Learned estimates of DFT results (not simulated directly):

K$_{0.5}$Ag$_{0.5}$SbO$_{3}$–KTa$_{0.5}$Nb$_{0.5}$O$_{3}$ heterointerface, coherently strained to (001)-oriented LaSc$_{0.5}$Lu$_{0.5}$O$_{3}$ by an ML model of a dielectric-dependent hybrid with spin–orbit coupling (remark: this method failed a lab check) → electron barrier from the first layer into the second 1.6 eV